Compound  Theory  Remark  Result
Er$_2$O$_2$Se (0001) on an InN (0001)A substrate  ML-r2SCAN+rVV10 with HSE06 band edges  4f levels left out  hole barrier from Er$_2$O$_2$Se into InN 0.36 eV
LaYO$_3$ (100) on a HgCdTe$_2$ (001) [zincblende (100)] substrate  ML-r2SCAN+rVV10 with HSE06 band edges  -  hole barrier from LaYO$_3$ into HgCdTe$_2$ -2.04 eV
Ba$_3$As$_2$O$_8$ (0001) on a Ge (111) substrate  ML-r2SCAN+rVV10 with HSE06 band edges  -  hole barrier from Ba$_3$As$_2$O$_8$ into Ge -1.73 eV
R-3 ZnGeO3(0001) on P-3m1 MgI2(0001)  ML-r2SCAN+rVV10 with HSE06 band edges  -  hole barrier from ZnGeO$_3$ into MgI$_2$ -0.43 eV
ZnAl$_2$O$_4$ (110) on a Ca$_3$WO$_6$ (10$\bar{1}$) substrate  ML-r2SCAN+rVV10 with HSE06 band edges  -  hole barrier from ZnAl$_2$O$_4$ into Ca$_3$WO$_6$ 0.23 eV
ZnO (11$\bar{2}$0) on an InSb (110) substrate  ML-r2SCAN+rVV10 with HSE06 band edges  -  hole barrier from ZnO into InSb -2.20 eV
WO$_3$ (001) on a 4H SiC (10$\bar{1}$0) substrate  ML-r2SCAN+rVV10 with HSE06 band edges  -  hole barrier from WO$_3$ into SiC -1.29 eV
Pb$_2$O$_3$ (10$\bar{1}$) on a VFeSb (110) substrate  ML-r2SCAN+rVV10 with HSE06 band edges  -  hole barrier from Pb$_2$O$_3$ into VFeSb -0.99 eV